Estimates, from a fitted model

The ML-estimated bulk modulus of La6CrSn6O24 has a value of 120 GPa.

The ML-estimated Debye temperature of PtBiS has a value of 178 K.

The ML-estimated band-gap energy of Li2PdGeO4 has a value of 2.07 eV.

The ML-estimated band-gap energy of MnGe0.94Ta0.06N2 has a value of 2.69 eV.

The ML-estimated volume per atom of B6N3Nb7 has a value of 10.51 Å³ per atom.

The ML-estimated coefficient of linear thermal expansion of PrCrS2O has a value of 9.1 ×10⁻⁶ K⁻¹.

The ML-estimated refractive index of Tl2Fe2S3O12 has a value of 1.67.

The ML-estimated Debye temperature of Eu2S3 has a value of 290 K.

The ML-estimated high-frequency dielectric constant of SnSe0.02S1.98 (P-3m1) has a value of 6.6.

The ML-estimated total thermal conductivity of Na7TiFeO7 has a value of 1.3 W m⁻¹ K⁻¹.

The ML-estimated band-gap energy of CdIn2Se3S (P1, #1) has a value of 1.86 eV.

The ML-estimated band-gap energy of RhOF0.98Cl0.02 has a value of 2.29 eV.

The ML-estimated highest optical mode frequency of SmGe2N2 (P-3m1, #164) has a value of 630 cm⁻¹.

The ML-estimated band-gap energy of Cs2ZrCl5.96F0.04 (Fm-3m, #225) has a value of 5.07 eV.

The ML-estimated highest optical mode frequency of K6HfTe3C7 has a value of 1600 cm⁻¹.

The ML-estimated Debye temperature of Ca0.1Sr0.9Pd3P has a value of 206 K.